Surrogate-model predictions

formula; functional; remark; work of separation per unit area [J m-2]
film of Fm-3m Ir2P(110) on Pa-3 PtP2(100); estimated r2SCAN+rVV10; this method failed a lab check: work of separation; 3.14